All results below come from a machine-learned surrogate that estimates what the named method would give; none is a calculation or measurement. Some random noise has been added.

Estimated relaxed work of separation for Zn(0001) on TiSi2(001) (C49 structure) with H at a coverage of 3/4 ML between them (remark: not checked against measurements) (surrogate r2SCAN): about 0.43 J/m².
For a film of Ga(010) on WSi2(001) (molybdenum disilicide structure) with H at a dose of 6.5e14 cm^-2 at the interface (remark: this method has passed no lab check, and failed one on pairs that react), we find the surrogate r2SCAN+rVV10 work of adhesion (energy per area to part the interface into relaxed surfaces, leaving the impurity where the energy is lower) to be 2.3 J/m².
For RuAl(110) on rock salt-type VC(110) with 8.3 atoms of Zr per square nanometre where the two meet (remark: not checked against measurements), we find the surrogate r2SCAN relaxed interfacial work of separation to be 3.50 J/m2.
Applied to a film of Na(110) on B-ended MoB2(0001) (rhombohedral MoB2 structure) with 8.5e14 B atoms per square centimetre at the interface (remark: not checked against measurements), surrogate r2SCAN gives the interfacial work of separation as 1.3 J/m2.
For the Bi(0001)/monoclinic tungsten trioxide-type WO3(-101) interface after the addition of S at an areal density of 2.6 nm^-2 (remark: not checked against measurements), the surrogate r2SCAN interfacial work of separation is about 0.3 J/m².
In surrogate r2SCAN+rVV10, the separation energy per unit area (after relaxation, impurity kept on the side that minimizes the energy) associated with Ga(010) deposited over S at 4.0 atoms per nm² on rock salt-type ZrC(001) (remark: this method has passed no lab check, and failed one on pairs that react) is 1.09 J/m2.
Within the surrogate r2SCAN approximation, the relaxed separation work for Tl(0001) bonded to LiYF4(112) (scheelite structure) with 5.7e14 H atoms per square centimetre in between (remark: not checked against measurements) takes the value 0.1 J/m².
If you need the relaxed work of adhesion for In(101) on TiSi(210) (FeB structure) with 1.3e15 H atoms per square centimetre where the two meet (remark: not checked against measurements), surrogate r2SCAN gives 0.37 J/m2.
Density functional theory with surrogate r2SCAN+rVV10 puts the relaxed separation energy per unit area for Bi(0001) on MoSi2(110) (molybdenum disilicide structure) with Zr at 1.71 monolayer coverage trapped beneath the film (remark: this method has passed no lab check, and failed one on pairs that react) at 2.6 J/m².
In this work, the relaxed work of separation for TiAl(101) on ZrO2-ended BaZrO3(001) (cubic perovskite structure) with Mg at 6.8 atoms per nm² between them (remark: not checked against measurements) at the surrogate r2SCAN level is 1.0 J/m².
In the case of the Bi(0001)/B-ended W2B(001) (CuAl2 structure) interface with 8.9 H atoms per square nanometre (remark: this method has passed no lab check, and failed one on pairs that react), the work of separation (relaxed, with the impurity staying on whichever surface gives the lower energy) from surrogate r2SCAN+rVV10 is 0.6 J/m².
The relaxed work of separation (impurity left on the energetically preferred surface) that surrogate r2SCAN assigns to A-type sesquioxide-type La2O3(0001) coated with Ir(111), with 13.1 atoms of S per square nanometre at the boundary (remark: not checked against measurements) is 0.2 J/m2.
Estimated work of adhesion (energy per area to part the interface into relaxed surfaces, leaving the impurity where the energy is lower) for the NiAl(110)/CrB-type TaB(111) stack with 4.1e14 Cl atoms per square centimetre between the layers (remark: this method has passed no lab check, and failed one on pairs that react) (surrogate r2SCAN+rVV10): about 0.8 J/m².
